Values estimated by a neural network for possibly hypothetical materials (not first-principles results)

Mn10Co4Ge15 (Pmm2, #25) | ML-r2SCAN | Debye velocity: 3.34 km s⁻¹
BaZr7ScZn9Ir2 (P6/mmm, #191) | ML-r2SCAN | Debye velocity: 2.65 km s⁻¹
Ni3RuGe4 (Pm) | ML-r2SCAN | Debye velocity: 3.37 km s⁻¹
Cs2TeSe3 (P21/c, #14) | ML-r²SCAN+rVV10 | Debye velocity: 1.26 km s⁻¹
V4TiTe4 (P-62m, #189) | ML-r²SCAN+rVV10 | Debye velocity: 2.48 km s⁻¹
Al6S5 (C2/m, #12) | ML-r2SCAN | Debye velocity: 3.99 km s⁻¹
Li3Tm3Tl2Te9 (R-3m, #166) | ML-r²SCAN+rVV10 | Debye velocity: 1.66 km s⁻¹
CuC10As3H9I2 (C2, #5) | ML-r²SCAN+rVV10 | Debye velocity: 1.62 km s⁻¹
Zr8NbAgPdPt6 (P4/mmm, #123) | ML-r2SCAN | Debye velocity: 2.06 km s⁻¹
Cd2SnSe4 (Pnma) | ML-r²SCAN+rVV10 | Debye velocity: 1.92 km s⁻¹
MoBa3 (P63/mmc, #194) | ML-r2SCAN | Debye velocity: 1.31 km s⁻¹
Sc3WC3 (P-1, #2) | ML-r2SCAN | Debye velocity: 4.38 km s⁻¹
Pt2PbS (P-6m2, #187) | ML-r2SCAN | Debye velocity: 1.56 km s⁻¹
HoMo6Te8 (R-3, #148) | ML-r2SCAN | Debye velocity: 2.22 km s⁻¹
LaNdGa2O6 (Pm, #6) | ML-r2SCAN | Debye velocity: 3.89 km s⁻¹
ZrThCd (I4/mmm) | ML-r2SCAN | Debye velocity: 2.05 km s⁻¹
La3Mg3Pd2Rh (P42/mmc, #131) | ML-r2SCAN | Debye velocity: 2.11 km s⁻¹
Ba4Ga3Sn (R-3m, #166) | ML-r2SCAN | Debye velocity: 2.01 km s⁻¹
MnAuHg (P4/nmm, #129) | ML-r2SCAN | Debye velocity: 1.33 km s⁻¹
Ca2TiPd9 (P4/mmm, #123) | ML-r2SCAN | Debye velocity: 2.51 km s⁻¹
La2Ti18Al3Pd5Rh3 (P4/mmm, #123) | ML-r2SCAN | Debye velocity: 3.25 km s⁻¹
K2CuHgI6 (P-1, #2) | ML-r²SCAN+rVV10 | Debye velocity: 1.194 km s⁻¹
Ca3ScPt4 (P4/mmm) | ML-r2SCAN | Debye velocity: 2.09 km s⁻¹
Pb6SiO8 (P63mc, #186) | ML-r2SCAN | Debye velocity: 1.68 km s⁻¹
K2PdS2 (Immm, #71) | ML-r2SCAN | Debye velocity: 2.68 km s⁻¹
TiNiC2 (Cc, #9) | ML-r2SCAN | Debye velocity: 5.25 km s⁻¹
Ca3Be21N16 (P1, #1) | ML-r2SCAN | Debye velocity: 7.23 km s⁻¹
TaNb2Mn3 (P4/mmm, #123) | ML-r2SCAN | Debye velocity: 3.70 km s⁻¹
Mg3Rh2Ga7 (P21212, #18) | ML-r2SCAN | Debye velocity: 2.99 km s⁻¹
CaNi2RhH (P4/mmm) | ML-r2SCAN | Debye velocity: 3.16 km s⁻¹
SrIrAgGa2 (P4/nmm) | ML-r2SCAN | Debye velocity: 1.74 km s⁻¹
PtTaIn3 (Pm-3m, #221) | ML-r2SCAN | Debye velocity: 2.40 km s⁻¹